Properties predicted by machine learning for known or invented materials (not calculations).

With ML-r2SCAN, we obtain for BeMg on amorphous HfO2 (remark: a learned potential made the glass; this method failed a lab check) an effective workfunction Φ_eff of 3.28 eV.